# Properties predicted by machine learning for possibly hypothetical materials (not first-principles results)

SrZn15SeS15 (Pmc2_1), (110) slab by ML-r²SCAN => E_vac − E_VBM 6.08 eV
melt-quenched amorphous 61.3In2O3–25.8SiO2–12.9TeO2 (mol%) by ML-r2SCAN+rVV10 (remark: a learned potential made the glass) => mass density 6.08 g/cm³
NbZn2Ga5CoRuRh (P4/mmm) by ML-r²SCAN => electrical resistivity at 300 K 17.6 μΩ·cm
KNiI3 (P63/mmc), (10-10) surface, from the bulk band edges by ML-r2SCAN+U+rVV10 => E_vac − E_VBM 5.49 eV